{"compound": "Bi(0001) on ZrSiO4(100)", "method": "ML-r2SCAN+rVV10 with HSE06 band edges", "n-type barrier height [eV]": 1.9}
{"compound": "Ti2Nb2N3", "space_group": "Pmma", "method": "ML-r2SCAN meta-GGA", "bulk elastic modulus [GPa]": 271}